Estimates for ideal, clean interfaces

Xe(111) [Fm-3m]/CuI(111)B [F-43m] by estimated r2SCAN+rVV10 -> ideal work of separation 0.17 J/m2
Ta$_{2}$Ni(110) [I4/mcm]/SiO$_{2}$(101) [I-42d] by estimated r2SCAN+rVV10 (remark: this method failed a lab check: work of separation) -> ideal work of separation 3.25 J/m2
Au(001)–Ta$_{2}$Si(101) interface by estimated r2SCAN+rVV10 (remark: this method has passed no lab check, and failed one on pairs that react) -> ideal work of separation 3.27 J/m2
KPrS$_{2}$(0001) [R-3m]/CaSO$_{4}$(100) [Cmcm] by estimated r2SCAN+rVV10 -> ideal work of separation 0.4 J/m2